* amorphous Sn59Hf21Ni20 oxide: ML-r2SCAN+rVV10 (remark: a learned potential made the glass) mass per unit volume 7.16 g/cm^3